Estimates from a network trained on simulations for materials that may not exist (not simulated directly).

ML-r2SCAN+rVV10 run on Ti3Mg2O8 [Cmmm, #65] finished: estimated energy band gap = 2.71 eV
ML-DFT-r2SCAN run on ZnZr4Y3 [Pa-3, #205] finished: estimated energy band gap = 0.00 eV